A fitted model's guesses

[ML-r²SCAN] Sc₆Ge₃WN₁₂ (R3m): mean lattice thermal conductivity with one isotope of each element at 300 K by the Boltzmann equation in r2SCAN = 15.4 W/(m K)
[ML-r2SCAN+U] Cs₄Cu₆O₅ (P-62c): formation energy = -1.01 eV per atom
[ML-r2SCAN with HSE06's shift] amorphous aluminum zirconium hafnium oxide (Al₀.₄₂Zr₀.₃₅Hf₀.₂₃O₁.₇₉) (remark: a learned potential made the glass; this method failed a lab check): estimated Tauc gap = 5.40 eV
[ML-HSE06 + SOC] GaAsP (62.5% P)/GaAsP (12.5% P) heterojunction, strained to GaAs (001) (remark: this method failed a lab check): electron barrier from the first layer into the second = -0.15 eV
[ML-r²SCAN] (11-1) Sr₂Zr₉Sn₂O₂₄ surface (P1): surface energy = 1.14 J/m²
[ML-r2SCAN+rVV10] In3GeMo2 (C2/m): formation energy = 0.03 eV per atom
[ML-r2SCAN with hybrid band edges] amorphous Al0.8Ge0.2O1.6 on Si (remark: a learned potential made the glass; this method failed a lab check): electron barrier = 1.15 eV
[ML-r2SCAN+rVV10 with HSE06 band edges] VS₂/1L MoTe₂ junction (remark: this method failed a lab check): electron barrier = 1.30 eV
[ML-r²SCAN] Mn₆Cr₅Bi₅Ru₆Rh₂ (P-6m2): plasma frequency = 2.32 eV
[ML-r²SCAN] bcc cobalt, Se in dilute solid solution: heat of solution from its element = 0.99 eV
[ML-RPBE] Zr2CuSi (C2/m), (11-2) surface: adsorption energy of CO by RPBE = -1.96 eV
[ML-r²SCAN] C₁₅H₁₅N₃O₅Zn (P-1), neutral Zn-site vacancy (V_Zn), Zn-rich chemical potentials: formation energy = 5.23 eV